Estimates for ideal, clean interfaces

Q: What does surrogate r²SCAN+rVV10 give for Zn (0001) on X1 oxyorthosilicate-structured La2SiO5 (100) (remark: this method failed a lab check: a work of adhesion's change between two substrates)?
A: The work of separation is 0.77 J/m².

Task: estimate the surrogate r²SCAN+rVV10 result for Pm-3m TbZn(110) on Pm-3m Sr3SnO(110).
Answer: work of separation 1.25 J/m²

Task: estimate the surrogate r²SCAN+rVV10 result for the cubic SrHg (111)/monoclinic SrGa4O7 (100) interface (remark: this method failed a lab check: work of separation).
Answer: work of separation 2.92 J/m²

Q: What does surrogate r²SCAN+rVV10 give for the trigonal TiTe2 (0001)/monoclinic TaAs2 (20-1) interface?
A: The work of separation is 0.5 J/m².

Q: What does surrogate r²SCAN+rVV10 give for I4/m Ti4O5(001) on F-43m InSb(100) (remark: this method failed a lab check: work of separation)?
A: The work of separation is 1.04 J/m².

Task: estimate the surrogate r²SCAN+rVV10 result for Fm-3m TbTe(100) on I4/mmm In(001).
Answer: work of separation 0.79 J/m²

Task: estimate the surrogate r²SCAN+rVV10 result for the TaN (10-10) [P-6m2]/rock-salt CdO (100) interface (remark: this method failed a lab check: work of separation).
Answer: work of separation 1.3 J/m²

Task: estimate the surrogate r²SCAN+rVV10 result for the rhombohedral KErS2 (0001)/rhombohedral La2GeI2 (0001) interface.
Answer: work of separation 0.24 J/m²